Estimated by a model fitted to DFT

When the B_C-Cr_i complex in 4H-SiC is calculated with estimated HSE06 (remark: shallow levels aren't counted), the +1/0 thermodynamic level (from VBM) is 1.86 eV.
When Ge in interstitial configuration in charge state +2 in BN (space group F-43m) (zinc-blende) is calculated with surrogate r2SCAN, the migration barrier is 2.72 eV.
We ran ML-predicted HSE06 on O substituting for N paired with P on the N site in wurtzite AlN and found that its binding energy (positive if they attract) (between neutral defects) is 0.44 eV.
We ran ML-estimated HSE06 on the As_Si substitutional defect in the first coordination shell of Fe at an interstitial site in silicon and found that its binding energy for As_Si(+1) + Fe_i(0) → As_Si–Fe_i(+1) is -0.01 eV.
When Al in interstitial configuration with charge +3 in ZnS (space group F-43m) (zinc-blende) is calculated with ML-r2SCAN, the migration barrier is 1.59 eV.
We ran estimated HSE06 on Pd occupying one C site adjacent to K at an interstitial site in diamond and found that its binding energy evaluated at the valence band's top is -0.26 eV.
We ran ML-estimated HSE06 on Ba on Hf's site next to La on Hf's site in monoclinic HfO2 (space group P21/c) (remark: shallow levels aren't counted) and found that its position of the +1/0 level above the VBM is 0.48 eV.
We ran ML-HSE06 on interstitial Be adjacent to the P_Si substitutional defect in sinoite (Si2N2O) (remark: shallow levels aren't counted) and found that its transition level above valence band (+1/-1) is 4.56 eV.
We ran surrogate HSE06 on the Mo-on-Ga substitution next to substitutional Zn on the Ga site in wurtzite GaN (remark: shallow levels aren't counted) and found that its transition level above valence band (+2/+1) is 1.24 eV.
When a complex of the V_Zr defect and substitutional Na on the Zr site at nearest-neighbour separation in monoclinic ZrO2 is calculated with ML-estimated HSE06, the binding energy (positive if they attract) (Na_Zr(-3) + v_Zr(-2) → Na_Zr–v_Zr(-5)) is 0.13 eV.
When Cl at an interstitial site and one N atom in an interstitial position on neighbouring sites in α-Al2O3 is calculated with surrogate HSE06 (remark: shallow levels aren't counted), the ε(+3/+2) − E_V is 0.59 eV.
We ran surrogate r2SCAN on migration of interstitial Ge in LiTaO3 (space group R3c) (rhombohedral, charge 0) and found that its migration barrier is 0.77 eV.
We ran ML-r2SCAN on vacancy-assisted Ga on P sites (with V_P) [+3] in InP (zinc-blende) and found that its migration barrier is 2.09 eV.
When Na on the Sr site beside substitutional Hf on the Ti sublattice in antiferrodistortive SrTiO3 is calculated with ML-HSE06 (remark: shallow levels aren't counted), the transition level above valence band (0/-1) is 0.48 eV.
When the Be_i-Cr_i complex in c-In2O3 is calculated with ML-HSE06, the neutral complex dissociation energy is 0.48 eV.
When N occupying one O site in the first coordination shell of Al occupying one Si site in α-quartz SiO2 is calculated with ML-HSE06 (remark: shallow levels aren't counted), the energy of the +3/+2 transition above the valence band top is 0.53 eV.
When substitutional Ge on the Y site and the Zn-on-Y substitution on neighbouring sites in cubic Y2O3 (space group Ia-3) is calculated with ML-HSE06, the binding energy in the neutral charge state is 3.88 eV.
When a complex of one In atom in place of a host Hf atom and interstitial F at nearest-neighbour separation in HfZrO4 (space group Pc) (an ordered alloy) is calculated with estimated HSE06 (remark: shallow levels aren't counted), the -2/-4 thermodynamic level (from VBM) is 5.55 eV.
When B hopping via vacancies in Ir (space group Fm-3m) (fcc, on Ir's site, paired with a vacancy of Ir) is calculated with ML-estimated r2SCAN, the migration energy is 1.54 eV.
We ran ML-HSE06 on Ge_Zn–V_Zn pair, q = 0 in ZnO (wurtzite) and found that its diffusion barrier is 1.79 eV.
When In on Si's site next to Si on N's site in beta-Si3N4 is calculated with surrogate HSE06, the binding energy (positive if they attract) (In_Si(-1) + Si_N(-1) → In_Si–Si_N(-2)) is -0.49 eV.